Estimated by a model fitted to DFT

| Crystal | Case | Method | Remark | Result |
|---|---|---|---|---|
| monoclinic HfO2 | Cd on Hf's site next to Cd on Hf's site | surrogate HSE06 | shallow levels aren't counted | ε(-2/-4) − E_V 1.92 eV |
| α-quartz SiO2 | substitutional Be on the Si site next to Ge at a site normally held by Si | ML-HSE06 | shallow levels aren't counted | thermodynamic charge transition level (0/-1) from the valence band 2.15 eV |